Estimates, from a fitted model

For each compound: ML-estimated mean atomic volume [Å³]; ML-estimated Young modulus [GPa]
Cu2FeO7Sr2Y: 12.76, 166
Co2Ge4IrSm4: 20.0, 131
KNa3PbO4: 16.54, 54
Sb2Sr2W: 29.9, 68
AsH4LiO7P: 10.37, 44.0
Ba0.66Sr0.34HfO3: 14.31, 241
ClNiO: 14.74, 80
Er2InOs: 22.3, 113
C7H9Cl3FeN: 11.95, 16.2
AlCa2FeO5: 11.97, 166
Cl3H6InTeZr2: 18.17, 29.2
PtS15Tl2: 24.9, 25.3
H2O9Re2Sr: 13.79, 45.0
CaGaIn: 24.3, 81
F4MgNiSr (P213): 13.46, 97
F6GeTl2: 17.05, 23.8
MgLaSi: 24.7, 103
Se9Sn4 (Cmcm): 25.9, 44.9
TmFe2ISe4: 25.9, 36.5
B18C34Ce33Mn13: 14.75, 165
KO3SSm: 16.54, 84
Ag3C6CsMnN6: 20.0, 25.2
CsB(CO)4: 15.01, 33.0
RbTa3Se2O12: 15.17, 97